Surrogate-model predictions

estimated r²SCAN+rVV10 gives the Al2O3 (0001) (R-3c)/MgI2 (01-11) (P-3m1) interface a work of interfacial separation of 1.11 J m⁻². estimated r²SCAN+rVV10 gives the Nb (100) (Im-3m)/Ca3GeO (110) (Imma) interface (remark: this method failed a lab check: work of separation) a work of interfacial separation of 1.74 J m⁻². estimated r²SCAN+rVV10 predicts that the Pd2Si (10-10) (P-62m)/W (110) (Im-3m) interface has a work of interfacial separation of 4.49 J m⁻². estimated r²SCAN+rVV10 gives the Ni3P (110) (I-4)/Ti2O3 (0001) (R-3c) interface a work of interfacial separation of 2.12 J m⁻². estimated r²SCAN+rVV10 predicts that P-421m BaTe3(100) on Fd-3m Si(110) has a work of interfacial separation of 1.12 J m⁻². estimated r²SCAN+rVV10 gives the ThTe (110) (Pm-3m)/CaCd2P2 (0001) (P-3m1) interface (remark: this method failed a lab check: work of separation) a work of interfacial separation of 1.25 J m⁻². estimated r²SCAN+rVV10 gives Pnma Ca3AsN(110) on F-43m BP(111)B a work of interfacial separation of 1.48 J m⁻². estimated r²SCAN+rVV10 gives the Nb2GaC (0001) (P63/mmc)/Zr (10-11) (P63/mmc) interface a work of interfacial separation of 4.27 J m⁻².